Machine-learning estimates, not calculations

zinc-blende CdTe, N on the Te sublattice paired with substitutional Al on the Cd site at nearest-neighbour distance / ML-estimated HSE06 / binding energy evaluated at the valence band's top: 0.53 eV
wurtzite gallium nitride (P6$_{3}$mc), vanadium at an interstitial site neighboring an O-on-N substitution / surrogate hybrid DFT (HSE06) / binding energy (positive if they attract) (between neutral defects): 0.47 eV
4H-SiC, 1NN complex of one Ta atom in place of a host C atom with a single Be atom replacing C / surrogate HSE06 / fixed-charge binding energy (q = +2): 1.37 eV
α-quartz SiO2 (P3221), Lu on Si's site next to Te on O's site / surrogate HSE06 (remark: shallow levels aren't counted) / transition level above valence band (+2/+1): 1.19 eV
polar orthorhombic HfO2, complex of S substituting for O and interstitial Cu / ML-HSE06 / pair binding energy for a Fermi level at the conduction band's bottom: 0.74 eV
diamond (C), complex of an As_C substitution and interstitial chlorine / surrogate HSE06 / binding energy at E_F = the conduction band's bottom: 1.72 eV
m-ZrO2, one La atom in place of a host Zr atom directly beside W on the Zr sublattice / ML-estimated HSE06 (remark: shallow levels aren't counted) / +2/+1 level relative to the VBM: 0.44 eV
argutite (GeO2), nearest-neighbor pair of a Ni interstitial and an O vacancy / ML-estimated HSE06 / energy gain upon v_O(0) + Ni_i(0) → v_O–Ni_i(0): 1.26 eV
Sc2O3 (Ia-3), Sn(i)^+4, bixbyite / ML-estimated r2SCAN / rate-limiting migration barrier: 2.2 eV
zinc-blende GaAs, Ga atom occupying an As site paired with K replacing a Ga atom / estimated HSE06 / association energy for Ga_As(+1) + K_Ga(0) + h⁺ → Ga_As–K_Ga(+2): 1.4 eV
zinc-blende ZnTe, extra Mn atom between lattice sites next to Si on the Te sublattice / ML-predicted HSE06 / binding energy when E_F lies at the valence band's top: 0.84 eV
wurtzite AlN, single Fe atom replacing Al and the Mn_i defect on neighbouring sites / ML-HSE06 (remark: shallow levels aren't counted) / location of ε(0/-1) above the valence band edge: 3.99 eV
HfSiO4, Bi_i in the 0 charge state, zircon-type / surrogate r2SCAN / migration barrier: 0.5 eV
rhombohedral LaAlO3, Pd_i with charge +2 / surrogate r2SCAN / migration energy: 2.19 eV
Hf0.5Zr0.5O2 in hafnia's polar orthorhombic form, with Hf and Zr in alternate (001) planes, N at an interstitial site immediately neighbouring a single Ca atom replacing Zr / ML-HSE06 / binding energy of the complex formed via Ca_Zr(-2) + N_i(-1) → Ca_Zr–N_i(-3): -0.06 eV
cubic In2O3, single K interstitial and Be occupying one In site on neighbouring sites / ML-predicted HSE06 / binding energy (positive if they attract) (Be_In(0) + K_i(+1) → Be_In–K_i(+1)): 0.64 eV
zinc-blende GaP, Cl on P's site next to a vacancy of Ga / ML-predicted HSE06 / equilibrium binding energy at the conduction band's bottom: 1.82 eV
Si-I, single Na interstitial adjacent to H at an interstitial site / ML-predicted HSE06 / binding energy when E_F lies at the valence band's top: -0.32 eV
h-BN (P63/mmc), extra, interstitial copper atom beside copper replacing a boron atom / estimated HSE06 / energy lowering upon pairing, Cu_B(-1) + Cu_i(+1) → Cu_B–Cu_i(0): 2.8 eV
rutile SnO2, N on O's site next to interstitial Fe / ML-HSE06 (remark: shallow levels aren't counted) / ε(+3/+2) referenced to the valence band edge: 0.74 eV
crystalline InGaZnO4, with Ga and Zn ordered in rows, single Hf atom replacing Ga and substitutional W on the In site side by side / ML-predicted HSE06 / binding energy at E_F = the valence band's top: -0.62 eV
wurtzite ZnO, first-neighbour pair formed by the N-on-O substitution and the Ni_i defect / ML-estimated HSE06 / binding energy (positive if they attract) (N_O(0) + Ni_i(+2) → N_O–Ni_i(+2)): 0.49 eV
β-Ga2O3, Na on Ga's site next to interstitial C / estimated HSE06 (remark: shallow levels aren't counted) / +2/0 thermodynamic level (from VBM): 0.88 eV
rock-salt MgO, germanium replacing a magnesium atom next to interstitial nickel / ML-HSE06 / binding energy associated with Ge_Mg(-2) + Ni_i(0) → Ge_Mg–Ni_i(-2): 1.31 eV